Values estimated by a neural network

strontium molybdate (#14), H in an interstitial position by ML-DD-RSH-CAM (remark: further charges may be stable) -> transition level above valence band (0/-1) 6.47 eV
GaCd2LiSe4 (#121), Li-on-Cd antisite by ML-DD-RSH-CAM (remark: further charges may be stable) -> transition level above valence band (0/-1) 0.57 eV
ordered AlSb0.5As0.5 (#115), substitutional Cu on the Sb site by ML-r2SCAN+rVV10 with HSE06 band edges (remark: further charges may be stable) -> transition level above valence band (0/-1) 0.36 eV
Hg6ScAl(BO3)6 (R-3), O vacancy by ML-HSE06 hybrid DFT (remark: further charges may be stable) -> transition level above valence band (0/-1) 3.05 eV
Ag2In2TeSe3 (C2), N on Se's site by ML-r2SCAN+rVV10 with HSE06 band edges (remark: further charges may be stable) -> transition level above valence band (0/-1) 0.06 eV
Al2Ba3P4 (#15), substitutional Sc on the Al site by ML-HSE06 hybrid DFT (remark: further charges may be stable) -> transition level above valence band (0/-1) 1.95 eV
ordered In0.5Al0.5Sb (#160), substitutional Si on the Sb site by ML-r2SCAN+rVV10 with HSE06 band edges (remark: further charges may be stable) -> transition level above valence band (0/-1) 0.03 eV
YNaSiS4 (#4), substitutional Al on the Si site by ML-DD-RSH-CAM (remark: further charges may be stable) -> transition level above valence band (0/-1) 1.07 eV
CuRaO2 (#63), substitutional Cr on the Cu site by ML-HSE06 hybrid DFT (remark: further charges may be stable) -> transition level above valence band (0/-1) 2.30 eV
W2SeS3 (Pm), Ta on W's site by ML-HSE06 hybrid DFT (remark: further charges may be stable) -> transition level above valence band (0/-1) 0.07 eV
ordered Ba0.25Sr0.75AgSeCl (#2), Se-on-Cl antisite by ML-r2SCAN with HSE06 band edges (remark: further charges may be stable) -> transition level above valence band (0/-1) 0.27 eV
Ca2CO4 (#62), O self-interstitial by ML-r2SCAN with HSE06 band edges (remark: further charges may be stable) -> transition level above valence band (0/-1) 2.72 eV
Mo2O11As2 (#62), substitutional Nb on the Mo site by ML-DD-RSH-CAM (remark: further charges may be stable) -> transition level above valence band (0/-1) 3.23 eV
ordered ZnSe0.2S0.8 (#119), Se-on-Zn antisite by ML-HSE06 hybrid DFT (remark: further charges may be stable) -> transition level above valence band (0/-1) 2.20 eV
Ba2GeTe2Se2 (P21/m), N on Te's site by ML-r2SCAN+rVV10 with HSE06 band edges (remark: further charges may be stable) -> transition level above valence band (0/-1) 0.48 eV
MgSiN2 (P21/c), N vacancy by ML-r2SCAN with HSE06 band edges (remark: further charges may be stable) -> transition level above valence band (0/-1) 3.99 eV
ScBaBS4 (#11), substitutional P on the S site by ML-HSE06 hybrid DFT (remark: further charges may be stable) -> transition level above valence band (0/-1) 1.11 eV
YSr2SbO6 (#14), substitutional Si on the Sb site by ML-HSE06 hybrid DFT (remark: further charges may be stable) -> transition level above valence band (0/-1) 1.31 eV
BiNaTe2 (#227), substitutional Sb on the Te site by ML-HSE06 hybrid DFT (remark: further charges may be stable) -> transition level above valence band (0/-1) 0.38 eV
Sn2Be2SrO7 (#31), substitutional Al on the Sn site by ML-HSE06 hybrid DFT (remark: further charges may be stable) -> transition level above valence band (0/-1) 1.03 eV
cadmium silicon arsenide (#122), substitutional Co on the Cd site by ML-r2SCAN with HSE06 band edges (remark: further charges may be stable) -> transition level above valence band (0/-1) 1.05 eV
CuBS2 (I-42d), Bi on S's site by ML-HSE06 hybrid DFT (remark: further charges may be stable) -> transition level above valence band (0/-1) 1.48 eV
In2TiO5 (Pnma), Al on Ti's site by ML-r2SCAN with HSE06 band edges (remark: further charges may be stable) -> transition level above valence band (0/-1) 1.24 eV
silver gallium oxide (#166), Ag-on-Ga antisite by ML-HSE06 hybrid DFT (remark: further charges may be stable) -> transition level above valence band (0/-1) 1.25 eV
Zn3TeS2 (Cc), Se on Te's site by ML-HSE06 hybrid DFT (remark: further charges may be stable) -> transition level above valence band (0/-1) 2.63 eV
MgSeO4 (Pnma), Li on Mg's site by ML-HSE06 hybrid DFT (remark: further charges may be stable) -> transition level above valence band (0/-1) 0.96 eV
ThZr4Ti2TcSe16 (C2/m), Se vacancy by ML-DD-RSH-CAM (remark: further charges may be stable) -> transition level above valence band (0/-1) 1.10 eV
magnesium peroxide (#205), H in an interstitial position by ML-r2SCAN with HSE06 band edges (remark: further charges may be stable) -> transition level above valence band (0/-1) 2.32 eV
YFrSe2 (#166), Se vacancy by ML-DD-RSH-CAM (remark: further charges may be stable) -> transition level above valence band (0/-1) 3.35 eV
LiYGaPN4 (I-4), N vacancy by ML-HSE06 hybrid DFT (remark: further charges may be stable) -> transition level above valence band (0/-1) 3.17 eV
SnMgNa2S4 (#82), Na-on-Mg antisite by ML-HSE06 hybrid DFT (remark: further charges may be stable) -> transition level above valence band (0/-1) 0.83 eV
Tl8Ag8SeS7 (R3m), Tl vacancy by ML-r2SCAN+rVV10 with HSE06 band edges (remark: further charges may be stable) -> transition level above valence band (0/-1) 0.00 eV